Within ML-r2SCAN, TiTa2Sb in Ama2 is found to have a stiffness matrix element C11 of 277 GPa.
Within ML-r²SCAN+rVV10, Li3Rh4AgCd4Ga4 in No. 215 is found to have a cell volume per atom of 14.9 Å^3/atom.